Approximate values: calculated results with some random noise added.

In this work, the valence band lineup (first layer measured from the second layer) for an Al0.3125Ga0.6875As/In0.625Al0.375P heterostructure grown on GaAs(001) at the approximate HSE06 + spin-orbit coupling level is about 0.41 eV.
For reference, the approximate r2SCAN E_mig for 3D diffusion for Mg_i diffusion in corundum aluminum(III) oxide (R-3c, doubly positive) is about 2.66 eV.
With the approximate HSE06 functional, the (+/0) charge transition level below the CBM for F on O's site next to Li on Ga's site in beta-Ga2O3 (C2/m) works out to about 3.0 eV.
For the Be_Ga–C_O center in monoclinic gallium sesquioxide (remark: the host may rearrange around C_O(+2)), the approximate r2SCAN pairing energy for (Be_Ga-C_O)[+] formed from Be_Ga[-] + C_O[2+] (positive means attraction) is 0.8 eV.
If you need the pairing energy for (Ga_Si-F_i)[0] formed from Ga_Si[-] + F_i[+] (positive means attraction) for the Ga_Si–F_i center in zinc-blende SiGe (ordered alloy structure) (remark: Ga_Si–F_i(0) can rearrange into a lower defect; Ga_Si–F_i can rearrange into a lower defect; F_i(+1) can rearrange into a lower defect; F_i can rearrange into a lower defect), approximate r2SCAN gives 0.5 eV.
For Sn_i diffusion in orthorhombic yttrium(III) fluoride (Pnma, net charge 0), the upper bound on the 3D migration barrier expected from approximate r2SCAN is about 1.73 eV.
If approximate HSE06 is used for Au_i diffusion in rutile tin(IV) oxide (P42/mnm, singly positive), the resulting migration energy along [0 0 1] is about 0.2 eV.
Applied to substitutional Be on the Al or Ga site at the AlAs/GaAs(001) heterointerface (areal density 0.78 × 10¹⁴ cm⁻²), approximate r2SCAN gives the interfacial segregation energy relative to bulk GaAs as about 0.06 eV.
The approximate HSE06 result for the metastable (-/2-) charge transition level below the CBM of La on Zr's site next to interstitial H in monoclinic ZrO2 (P21/c) is 2.04 eV.
The approximate r2SCAN value of the metastable (5+/4+) charge transition level above the VBM for C on O's site next to Ca on Al's site in α-Al2O3 (R-3c) (remark: C_O–Ca_Al(+5) may not be converged) is about 1.99 eV.
The conduction band lineup (second layer measured from the first layer) obtained with approximate HSE06 + spin-orbit coupling for an In0.375Ga0.625As0.75P0.25/InP heterostructure grown on In0.25Ga0.75As(001) is about 0.2 eV.
For reference, the approximate r²SCAN+rVV10 W_sep for Sc(0001) on TiC(110) (rock salt structure) is about 4.93 J m-2.
The approximate r2SCAN prediction for the valence band lineup (In0.5Al0.5As measured from InP) of the In0.5Al0.5As/InP(001) interface is about 0.3 eV.
Within the approximate HSE06 approximation, the (+/0) charge transition level above the VBM for the Li_Al–Mg_Al center in aluminium nitride (AlN) takes the value about 0.30 eV.
